* Ge2 La4 Pt1 Se1 [R-3m]: ML-DFT-r2SCAN shear elastic modulus 31.1 GPa
* MnZr5Se12 [C2/m]: ML-r2SCAN+rVV10 shear elastic modulus 18.1 GPa
* Fe1 Ni1 O2 [R-3m]: ML-r2SCAN+U shear elastic modulus 78 GPa
* Cs2 K1 S12 Sm3 Sn3 [P2_1/m]: ML-r2SCAN+rVV10 shear elastic modulus 14.7 GPa
* Cs3 S20 Si3 Sr2 Y7 [P2_1]: ML-DFT-r2SCAN shear elastic modulus 23.9 GPa
* Au4 Ga8 La5 Zn3 [P-1]: ML-DFT-r2SCAN shear elastic modulus 38.3 GPa
* Ga4 Pt5 V1 [P4/mmm]: ML-DFT-r2SCAN shear elastic modulus 66 GPa
* Cs1 F7 K2 Mn2 [I4/mmm]: ML-r2SCAN+U shear elastic modulus 24.2 GPa
* Au1 Co4 Sc1 [F-43m]: ML-DFT-r2SCAN shear elastic modulus 52 GPa
* Sb2H23C14N3O8 [P-1]: ML-r2SCAN+rVV10 shear elastic modulus 7.6 GPa
* Cu2Ni10Pd11Au [P4/mmm]: ML-DFT-r2SCAN shear elastic modulus 66 GPa
* H2 Sr1 [Cmcm]: ML-r2SCAN+rVV10 shear elastic modulus 25.5 GPa